Formula, Symmetry, Theory, Result
P6/mmm TaB2(10-12) on P63/mmc SrCuAs(10-10), -, ML-r2SCAN+rVV10, shortest distance across 2.10 Å
ZrGaZn, "Pnma, #62", ML-DFT (r2SCAN), universal anisotropy index 0.29